Output of a DFT surrogate for possibly hypothetical materials (not first-principles results):

Fr3Au3As2 (R-3m); ML-r²SCAN+rVV10 shifted to the HSE06 gap; refractive index at 589 nm (along c) 3.31
Cu2Mg4Rb5As5 (P4_322, no. 95); ML-r²SCAN shifted to the HSE06 gap; refractive index at 589 nm (along c) 3.08
BaY2As3S9 (C2/c); ML-r²SCAN+rVV10 shifted to the HSE06 gap; refractive index at 589 nm (along c) 2.77
CrW7P16O56 (P-1, no. 2); ML-r²SCAN+U shifted to the HSE06 gap; refractive index at 589 nm (along c) 1.77
Sc4Na4RbCs3F20 (P-1, no. 2); ML-r²SCAN shifted to the HSE06 gap; refractive index at 589 nm (along c) 1.45
Mo3GaMn2ZrO15 (R3, no. 146); ML-r²SCAN+U shifted to the HSE06 gap; refractive index at 589 nm (along c) 2.06
AgVF6 (P-31c); ML-r²SCAN shifted to the HSE06 gap; refractive index at 589 nm (along c) 2.72
TlCuCaF6 (P-31c, no. 163); ML-r²SCAN+U shifted to the HSE06 gap; refractive index at 589 nm (along c) 1.65
SrPa2S6 (P-31m); ML-r²SCAN+rVV10 shifted to the HSE06 gap; refractive index at 589 nm (along c) 2.48
ZrTe8P2S3 (C2, no. 5); ML-r²SCAN+rVV10 shifted to the HSE06 gap; refractive index at 589 nm (along c) 4.05
Mn3K6Br14 (P3, no. 143); ML-r²SCAN+U+rVV10 shifted to the HSE06 gap; refractive index at 589 nm (along c) 1.72
IrPdNaF6 (P-31c, no. 163); ML-r²SCAN shifted to the HSE06 gap; refractive index at 589 nm (along c) 1.79